Approximate values from a learned model (not calculations)

ML-r²SCAN with HSE06 band edges run on In3AsS6 (C2), In vacancy, in the growth that favours it most (remark: further charges may be stable) finished: formation energy with the Fermi level at midgap = 0.98 eV
ML-r2SCAN meta-GGA run on Ga1 O8 Ta1 Ti2 (No. 121) finished: electronic contribution to the dielectric constant = 5.78
ML-r²SCAN+rVV10 run on Br2 O1 Ru1 (No. 12) finished: CBM effective mass = 0.88 m₀
ML-r²SCAN+rVV10 run on Cu5 O4 Y1 (No. 13) finished: bulk modulus B = 100 GPa
ML-r²SCAN+rVV10 with HSE06 band edges run on iridium ditelluride/monolayer platinum ditelluride junction (remark: this method failed a lab check) finished: E_c − E_F at the interface = 0.74 eV
ML-r²SCAN+rVV10 with HSE06 band edges run on antimony(0001)/monolayer zirconium trisulfide junction (remark: this method failed a lab check) finished: E_c − E_F at the interface = 0.13 eV
ML-DD-r²SCANH with spin-orbit coupling run on YGa3Bi4Se3S9 (Amm2) finished: estimated E_g = 2.04 eV
ML-r²SCAN with hybrid band edges run on amorphous Mg0.9Ge0.1O1.1 on InSb (remark: a learned potential made the glass; this method failed a lab check) finished: conduction-band offset (Mg₀.₉Ge₀.₁O₁.₁ minus InSb) = 2.69 eV